Estimates, from a fitted model

# ML-estimated volume per atom [Å³]; ML-estimated bulk modulus B [GPa]; ML-estimated Young modulus [GPa]; ML-estimated Debye temperature Θ_D [kelvin]; ML-estimated thermal conductivity [W/(m K)]
CeSCl: 24.4 65 78 280 1.44
yttrium ruthenium oxide (YRu$_2$O$_4$): 11.58 180 172 420 5.3
AsTi$_2$In$_4$: 20.5 80 118 250 7.1
Ba$_2$CuTe$_{0.88}$W$_{0.12}$O$_6$: 13.70 100 128 350 2.19
TaS$_{0.013}$N$_{0.81}$O$_{0.117}$: 11.57 300 371 380 17.4
CaFe$_2$F$_2$O: 12.74 100 111 410 2.63
CaTi$_2$ intermetallic: 23.6 55 61 320 18.6
monoclinic cesium thallium chloride (Cs$_3$TlCl$_6$) (P2$_1$/c): 34.8 13 13.5 110 0.51
vanadium copper gold sulfide (VCuAuS$_3$): 18.67 50 60 220 1.32
Na7SmH2C4O12F4 (P-1): 11.99 44 51 370 1.17
Be2Cu: 9.16 130 222 700 111
rhombohedral K$_3$Na$_8$NiS$_6$Sb$_2$O$_{36}$ (R$\bar{3}$): 14.16 34 43.7 340 1.49
hexagonal Mn$_{0.96}$Rh$_{0.04}$SbPd (P6$_3$/mmc): 19.32 90 77 220 15.8
Sr$_5$Er$_{1.6}$Eu$_{6.4}$Zn$_4$O$_{21}$: 13.91 120 149 370 2.64
AgAs$_3$P$_3$O$_{16}$: 12.59 69 97 440 4.28
P$_4$H$_2$NS: 17.13 15 27.9 280 4.00
triclinic La$_3$CBr$_5$ (P$\bar{1}$): 30.7 31 36.6 180 1.01
NaCoMoBrO$_4$: 16.63 38 48.3 270 2.04
potassium indium vanadium oxide (K$_3$InV$_2$O$_8$): 15.62 49 65 350 2.08
monoclinic CoAs$_3$H$_4$C$_3$SBr (P2$_1$/c): 16.26 15 22.3 200 1.91
Cs$_8$NbSc$_5$Sn intermetallic: 51.2 10 11.9 100 0.94
tetragonal Ba$_4$NaAl$_2$Bi$_8$I$_3$O$_{18}$ (P4$_2$nm): 19.67 46 61 220 0.85
MgZnY$_{0.04}$Sc$_{3.96}$O$_8$: 11.75 170 204 630 7.4
SrH8C4Br2N2O4 (C2/c): 12.45 17 23.0 250 1.21